ML estimates for real and hypothetical materials.

Ge–Sb–Te–Se glass (24 at.% Ge, 32 at.% Sb, 38 at.% Te and 6 at.% Se); ML-r2SCAN+rVV10 (remark: a learned potential made the glass); Young's modulus: 26 GPa
ordered Al0.5Ga0.5As [P-4m2, #115], (112)-oriented surface; ML-r2SCAN+rVV10; ionization energy: 5.4 eV
Se in Cu at 700 K; ML-r2SCAN; free energy of segregation to grain boundaries: -0.8 eV
amorphous Ta37Al33Bi30 oxide; ML-r2SCAN with HSE06's shift (remark: a learned potential made the glass; this method failed a lab check); predicted Tauc gap: 4.2 eV